At the ML-hybrid DFT (HSE06) level, PdSO₄ in Cc shows a predicted electronic band gap of 2.99 eV.
According to ML-DFT (r2SCAN), Pd₂RuPt in R-3m has a predicted electronic band gap of 0.00 eV.
According to ML-r2SCAN+rVV10, HfGeO₃ (0001) in R-3 has a surface energy σ of 0.09 J/m2.
At the ML model of the study of a defect (r2SCAN, against HSE06's band edges) level, interstitial Zn in NbON in C2/m (remark: further charges may be stable) shows a formation energy of the defect with the Fermi level at mid-gap, under growth conditions that favour it of -0.41 eV.
According to ML-DFT (r2SCAN), KBeScSe₃ in Cmcm has a bulk modulus B0 of 33.5 GPa.
According to ML-DFT (r2SCAN), Ba₇Au₄P in Cm has an E_f of -0.76 eV atom⁻¹.
At the ML-r2SCAN+rVV10 level, melt-quenched amorphous tin tellurium strontium oxide (Te/(Sn+Te+Sr) = 0.1, Sr/(Sn+Te+Sr) = 0.02) (remark: a learned potential made the glass) shows a density (d) of 6.37 g/cc.
According to ML-DFT (r2SCAN), the (112) surface of Pd5SnP in P4/mmm has a WF of 4.81 eV.
At the ML-r2SCAN+D4 level, the (101) surface of BaSeO4 in I41/a shows a surface energy σ of 0.56 J/m2.
At the ML-r2SCAN with hybrid band edges level, a gallium nitride channel with an a-Al₀.₇Sc₀.₃O₀.₉₁N₀.₃₉ dielectric (remark: a learned potential made the glass; this method failed a lab check) shows a CBM of Al₀.₇Sc₀.₃O₀.₉₁N₀.₃₉ relative to GaN of 1.75 eV.
According to ML-r2SCAN+rVV10 with HSE06 band edges, Pm-3m BaSnO3(110) on Fm-3m CaS(100) has a VBM of BaSnO₃ relative to CaS of -2.05 eV.
At the ML-HSE06 + SOC level, an In₀.₅Al₀.₂₅Ga₀.₂₅Sb/InAs₁₋ₓPₓ (x = 0.125) heterostructure, (001) orientation, at the in-plane lattice constant of GaSb (remark: this method failed a lab check) shows a CBM of InAs₀.₈₇₅P₀.₁₂₅ relative to In₀.₅Al₀.₂₅Ga₀.₂₅Sb of -0.99 eV.
According to ML-HSE06 + SOC, a MgₓZn₁₋ₓO (x = 0.125)/AlₓGa₁₋ₓN (x = 0.125) heterostructure, (10−10) orientation, at the in-plane lattice constant of GaN (remark: this method failed a lab check) has a VBM of Mg₀.₁₂₅Zn₀.₈₇₅O relative to Al₀.₁₂₅Ga₀.₈₇₅N of 0.04 eV.
At the ML-DFT (r2SCAN) level, the (111) surface of ThAu2Cd in Fm-3m shows a WF of 4.22 eV.
At the ML-DFT (r2SCAN) level, MgSc₂S₄ in Cm shows an orientation-averaged linear expansion coefficient α(300 K) of 9.1 10⁻⁶/K.
At the ML-r2SCAN+rVV10 level, CsTi₃PtBi₃ in R-3m shows a bulk modulus B0 of 37.4 GPa.
At the ML-r2SCAN+rVV10 level, melt-quenched amorphous In–Ag–Sb–Se (16 at.% In, 3 at.% Ag, 24 at.% Sb and 57 at.% Se) (remark: a learned potential made the glass) shows a density (d) of 5.47 g/cc.
At the ML-r2SCAN+rVV10 with HSE06 band edges level, arsenic telluride (001)/magnesium scandium sulfide (100) shows a VBM of As₂Te₃ relative to MgSc₂S₄ of 1.88 eV.
At the ML-DFT (r2SCAN) level, Ta in the Pd matrix (T = 700 K) shows a grain boundary segregation free energy of -0.04 eV.
According to ML-hybrid DFT (HSE06), Ca2SO4 in Pna21 has a predicted electronic band gap of 5.71 eV.
According to ML-DFT (r2SCAN), a-Ti–Co–Ca (57 at.% Ti, 25 at.% Co and 18 at.% Ca) (remark: a learned potential made the glass) has a density (d) of 4.25 g/cc.
At the ML-DFT (r2SCAN) level, CrSbO₄ (103) in I4₁md shows a surface energy σ of 1.60 J/m2.
At the ML-DFT (r2SCAN) level, a dilute Mg dopant in face-centered cubic Au shows a solution energy relative to the elemental solute of -1.63 eV.
According to ML-DFT (r2SCAN), Y₂FeNiGa₄ in Amm2 has a shear modulus of 49 GPa.
According to ML-HSE06 + SOC, In0.125Ga0.875As/Hg0.0625Mg0.9375S on AlP(001) (remark: this method failed a lab check) has a CBM of Hg₀.₀₆₂₅Mg₀.₉₃₇₅S relative to In₀.₁₂₅Ga₀.₈₇₅As of 0.12 eV.
At the ML-DFT (r2SCAN) level, Ba in the Ag matrix (T = 600 K) shows a grain boundary segregation free energy of -1.36 eV.
According to ML-r2SCAN+rVV10, C₇H₄AgNO₅ in Cc has an E_f of -0.39 eV atom⁻¹.
According to ML-r2SCAN+rVV10, a rhodium(100)/bismuth dioxide (111) junction (remark: this method failed a lab check) has a separation work of 2.57 J/m2.
According to ML-DFT (r2SCAN), Ag₃Cu₇P₄ in R3m has a shear modulus of 26.8 GPa.
According to ML-r2SCAN+rVV10, ZrCl2 in P-1 has a shear modulus of 19.1 GPa.
At the ML-r2SCAN+rVV10 level, Rb2CoC2S6 in P-1 shows an E_f of -0.47 eV atom⁻¹.
According to ML-r2SCAN with HSE06's shift, melt-quenched amorphous HfBOx (Hf:B = 55:45) (remark: a learned potential made the glass; this method failed a lab check) has a predicted Tauc gap of 5.86 eV.